- AgSi<sub>2</sub>BP<sub>4</sub> in I-42m, paired B-on-Si and Si-on-B antisites, charge: 0: ML-r2SCAN meta-GGA energy required to interchange two atoms on nearby lattice sites 1.1 eV
- MnNiF4 in I4/mcm, Ni and Mn on each other's sites, charge: 0: ML-r2SCAN meta-GGA energy required to interchange two atoms on nearby lattice sites 0.6 eV